Estimates from a network trained on simulations for known or invented materials (not calculations).

We ran ML-r²SCAN+rVV10 on hexagonal MnSb(10-10) with a face-centered cubic Pd(100) overlayer (remark: this method failed a lab check) and found that its ideal work of separation is 3.07 J/m2.
When SrMn2Ru4O11 [C2/c] is calculated with ML-r²SCAN+U, the modulus of rigidity is 72 GPa.
When Ta0.55Te0.17Zr0.15Si0.13O2.275 glass is calculated with ML-r²SCAN+rVV10 (remark: a learned potential made the glass), the formation energy E_f is -2.80 eV/atom.
We ran ML-r²SCAN+rVV10 on AgMg(110) deposited on SnO2-terminated BaSnO3(001) (remark: this method failed a lab check) and found that its ideal work of separation is 1.83 J/m2.
We ran ML-r2SCAN meta-GGA on the a-SiO2/a-HfO2 heterostructure with a ternary oxide interlayer of 75 cation% Ga and 25 cation% Ce (remark: a learned potential made the glass; this method failed a lab check; the HfO2 is largely crystalline) and found that its ΔVt is -0.109 V.
When Te and Zn on each other's sites in Zn8TeS7 [F-43m] (charge: 0) is calculated with ML-r2SCAN meta-GGA, the formation energy of a pair of neighbouring anti-site defects is 5.65 eV.
When amorphous Ge23Si77 is calculated with an ML model of a learned potential, the mass per unit volume is 4.06 g/cm^3.
We ran ML-r2SCAN meta-GGA on Nb1 Pt3 Si1 [P4/mbm] and found that its modulus of rigidity is 83 GPa.
When the (211) surface of BiP [Pnnm] is calculated with ML-r2SCAN meta-GGA, the surface energy is 0.26 J/m2.
When C1 Cr2 Mo1 [Cmcm] is calculated with ML-r2SCAN meta-GGA, the Drude plasma energy ħΩ_p is 3.86 eV.
We ran ML-r²SCAN with HSE06 band edges on Mg on Ga's site in Sr5Ga6O14 [P21/c] (in the growth that favours it most) (remark: further charges may be stable) and found that its E_form (E_F at midgap) is 0.50 eV.
When a (10-2)-oriented surface of Al3 N4 P1 Y2 [P2_1/m] is calculated with ML-r2SCAN meta-GGA, the E_vac − E_VBM is 4.06 eV.